amorphous Al57Hf43 oxynitride with 28% N | ML-r²SCAN+rVV10 (remark: a learned potential made the glass) | elastic modulus: 166 GPa
amorphous As17S33Ta50 | ML-r²SCAN+rVV10 (remark: a learned potential made the glass) | elastic modulus: 108 GPa